Machine-learning estimates, not calculations

P6₃/mmc PtSb (101̄0) on a Pnma praseodymium scandate (100) substrate by surrogate r2SCAN+rVV10 (remark: this method failed a lab check: work of separation) => work of separation 0.98 J/m²
Fm3̄m lithium telluride (111) on a R3̄m Ba₂NF (0001) substrate by surrogate r2SCAN+rVV10 => work of separation 0.65 J/m²
P6₃/mmc hafnium (101̄1) on a Cmcm La₃TaO₇ (001) substrate by surrogate r2SCAN+rVV10 (remark: this method failed a lab check: work of separation) => work of separation 2.3 J/m²
P3̄m1 MgBe₂N₂ (0001) on a Fm3̄m calcium fluoride (111) substrate by surrogate r2SCAN+rVV10 => work of separation 0.47 J/m²
P4₂/mnm chromium dioxide (101) on a Fm3̄m lanthanum dihydride (111) substrate by surrogate r2SCAN+rVV10 => work of separation 3.35 J/m²
Pm3̄m neodymium hexaboride (111) on a Cmcm thallium iodide (010) substrate by surrogate r2SCAN+rVV10 (remark: this method failed a lab check: work of separation) => work of separation 0.49 J/m²
Fm3̄m cobalt disilicide (111) on a P6₃mc zinc oxide (0001)A substrate by surrogate r2SCAN+rVV10 (remark: this method failed a lab check: work of separation) => work of separation 2.44 J/m²
Fd3̄m germanium (100) on a R3̄m copper indium oxide (011̄2) substrate by surrogate r2SCAN+rVV10 => work of separation 1.15 J/m²